Surrogate-model predictions

cubic DyH₂ (110)/α-Li₃N (101̄0); ML-r2SCAN+rVV10 (remark: this method failed a lab check: work of separation); work of interfacial separation 1.1 J/m2
CsCl-type SmRh (110)/trigonal CaCd₂Sb₂ (101̄1); ML-r2SCAN+rVV10 (remark: this method failed a lab check: work of separation); work of interfacial separation 1.4 J/m2